Assume the ML-estimated elastic constant C11 of Na3FeN6O12 is 43.6 GPa.
Assume the ML-estimated elastic constant C11 of Co2SeGe is 210 GPa.
Assume the ML-estimated elastic constant C11 of PbMg0.4Ta0.6O3 is 173 GPa.
Assume the ML-estimated elastic constant C11 of CaGa3 is 82 GPa.